Estimated by a model fitted to DFT

{"compound": "HfSiO4", "space_group": "I41/amd", "system": "migration of interstitial Co, zircon-type, charge +3", "method": "ML-estimated HSE06", "long-range migration barrier [eV]": 1.08}
{"compound": "SiO2", "space_group": "P3221", "system": "migration of interstitial Hf, α-quartz, charge 0", "method": "surrogate HSE06", "rate-limiting migration barrier [eV]": 1.37}
{"compound": "ZrO2", "system": "+1 state of vacancy-mediated I_O (V_O partner), tetragonal", "method": "ML-r2SCAN", "diffusion barrier [eV]": 2.9}
{"compound": "HfO2", "space_group": "Pca21", "system": "Y migration by the interstitial mechanism, polar orthorhombic, charge +1", "method": "ML-r2SCAN", "migration barrier [eV]": 2.19}
{"compound": "InGaAs2", "space_group": "P-4m2", "system": "interstitial Cr diffusion, ordered zinc-blende, charge +3", "method": "ML-estimated r2SCAN", "kinetic barrier to long-range diffusion [eV]": 1.09}
{"compound": "GaN", "system": "interstitial Pd atoms carrying total charge +1, wurtzite", "method": "ML-predicted r2SCAN", "diffusion barrier [eV]": 0.66}
{"compound": "Al2O3", "space_group": "R-3c", "system": "vacancy-mediated P diffusion, corundum, on O's site, paired with a vacancy of O, charge -1", "method": "estimated HSE06", "activation energy for migration [eV]": 4.89}
{"compound": "BAs", "space_group": "F-43m", "system": "vacancy-assisted Ba on B sites (with V_B) in the -4 charge state, zinc-blende", "method": "surrogate HSE06", "migration energy [eV]": 4.03}
{"compound": "SiC", "system": "Zr on Si moving with a neighbouring V_Si carrying total charge +4, 3C", "method": "surrogate r2SCAN", "migration energy [eV]": 5.22}
{"compound": "Ga2O3", "space_group": "C2/m", "system": "migration of interstitial Cr, β-phase, charge 0", "method": "ML-estimated r2SCAN", "migration barrier [eV]": 0.35}
{"compound": "Y2O3", "system": "Na(i) [+1], bixbyite", "method": "ML-estimated r2SCAN", "hopping barrier for long-range diffusion [eV]": 1.33}
{"compound": "WS2", "space_group": "P63/mmc", "system": "migration of interstitial palladium, bulk 2H, charge +2", "method": "estimated r2SCAN", "diffusion barrier [eV]": 0.95}
{"compound": "Ti", "space_group": "P63/mmc", "system": "B migration by the vacancy mechanism, hcp, on Ti's site, paired with a vacancy of Ti", "method": "surrogate r2SCAN", "activation energy for migration [eV]": 1.19}
{"compound": "ZnTe", "space_group": "F-43m", "system": "mobile interstitial W with charge 0, zinc-blende", "method": "ML-estimated r2SCAN", "diffusion barrier [eV]": 1.03}